| compound | space group | system | method | remark | result |
|---|---|---|---|---|---|
| thallium niobium oxide (TlNbO3) | #14 | - | ML-r²SCAN+rVV10 | - | estimated E_gap 2.39 eV |
| amorphous Co43Fe32B25 | - | - | ML-DFT (r2SCAN) | a learned potential made the glass; the modulus is about 15% above a fully relaxed glass's | elastic modulus 192 GPa |
| MgKPO4 | #33 | (0 1 0)-oriented surface, from the bulk band edges | ML-DFT (r2SCAN) | - | ionisation energy 6.40 eV |
| a-SiO2-Y2O3 (molar ratio 90.7:9.3) | - | - | ML-DFT (r2SCAN) | a learned potential made the glass | formation energy -3.05 eV atom⁻¹ |
| a-B0.51N0.34H0.15 (2.411 g/cm3) | - | - | ML-r²SCAN+rVV10 | a learned potential made the glass | formation energy -0.59 eV atom⁻¹ |
| P in Co at 650 K | - | - | ML-DFT (r2SCAN) | - | intergranular segregation free energy -0.86 eV |
| neodymium molybdenum oxide (Nd2MoO6) | #15 | (2 2 1)-oriented surface | ML-r²SCAN+U | - | γ_surf 0.84 J/m² |
| AlGaN2(10-10) with a CaAu5 overlayer | - | - | ML-DFT (r2SCAN) | - | interfacial energy σ 0.79 J/m² |
| TiLu on top of a-Al2O3 | - | - | ML-DFT (r2SCAN) | a learned potential made the glass; this method failed a lab check | effective work function of the metal on the dielectric 3.39 eV |
| ordered Cd0.5Zn0.5F2 | #36 | - | ML-r²SCAN+U and HSE06 | - | static dielectric constant 8.7 |
| erbium hafnium sulfide (Er2HfS5) | #62 | manganese-for-hafnium substitution (MnHf), under the most favorable growth conditions for the defect | ML-r²SCAN with HSE06 band edges | further charges may be stable | formation energy with the Fermi level at midgap 0.86 eV |
| rubidium sodium cadmium chloride (RbNaCdCl4) | #11 | - | ML-r²SCAN+rVV10 | - | enthalpy of formation -1.84 eV atom⁻¹ |
| Fe-Ni-Ag compound FeNi2Ag | #123 | - | ML-DFT (r2SCAN) | - | shear modulus G 65 GPa |
| TiPd5Zn4 | P4/mmm | - | ML-DFT (r2SCAN) | - | r2SCAN plasma frequency 4.87 eV |
| KRbHfO3 | P1 | temperature: 300 | ML-r²SCAN+rVV10 | - | mean κ_lat at room temperature with no phonon–isotope scattering (r2SCAN phonon BTE) 1.58 W/m-K |
| Na2Mn(TeO4)2·2H2O | P21/c | - | ML-r²SCAN+U | - | electron effective mass 0.54 m_e |
| amorphous Zr50Mo50 oxide | - | - | ML-r²SCAN+rVV10 | a learned potential made the glass | volumetric mass density 5.18 g/cm3 |
| lithium rhodium oxide (LiRhO2) | #166 | fluorine-for-oxygen substitution (FO), under the most favorable growth conditions for the defect | ML-r²SCAN with HSE06 band edges | further charges may be stable | formation energy with the Fermi level at midgap 2.10 eV |
| Mn3NiGe4O16 | #71 | - | ML-r²SCAN+U | - | shear modulus G 135 GPa |
| sodium silver zirconium telluride (NaAgZrTe3) | #11 | - | ML-r²SCAN and r²SCAN+rVV10 | - | electronic part of the relative permittivity (εel) 10.8 |
| a-SiO2-Y2O3-SrO-Al2O3 (molar ratio 83.4:4.8:9.6:2.1) | - | - | ML-hybrid DFT (HSE06) | a learned potential made the glass | estimated bandgap with tail states 5.75 eV |
| SiH8Ir2C2Br4 | P3 | - | ML-DFT (r2SCAN) | - | enthalpy of formation -0.38 eV atom⁻¹ |
| Zn(0001)/corundum-type In2O3(01−12) interface | - | - | ML-r²SCAN+rVV10 with HSE06 band edges | - | Ec − EF at the interface -0.23 eV |
| strontium bismuth oxide (Sr4Bi2O) | #14 | - | ML-r²SCAN+rVV10 | - | electron effective mass 0.163 m_e |
| Gd2C3O9 | #199 | - | ML-r²SCAN+U | - | hole mass 10.5 m_e |
| Al0.6875Ga0.3125P0.375Sb0.625/Al0.125Ga0.875Sb on Al0.375Ga0.625Sb(001) | - | - | ML-HSE06 + spin-orbit coupling | this method failed a lab check | conduction band offset ΔEc (positive if lower in the first layer) 0.07 eV |
| Sc2Ba3O5Cl2 | #139 | - | ML-DFT (r2SCAN) | - | shear modulus G 40.5 GPa |
| cesium potassium rubidium bromide (Cs3KRb2Br6) | #6 | - | ML-r²SCAN and r²SCAN+rVV10 | - | static dielectric constant 5.34 |
| Au(001)/CaMoO4(112) interface | - | - | ML-r²SCAN+rVV10 with HSE06 band edges | - | Ec − EF at the interface 1.25 eV |
| Zr-Ti-Al compound Zr2TiAl3 | #194 | - | ML-DFT (r2SCAN) | - | plasma energy 2.41 eV |
| lanthanum titanium lead oxide (La2Ti9PbO23) | #12 | - | ML-hybrid DFT (HSE06) | - | estimated E_gap 3.54 eV |
| Hf4SiC3 | P63/mmc | - | ML-DFT (r2SCAN) | - | room-temperature resistivity 22.5 μΩ cm |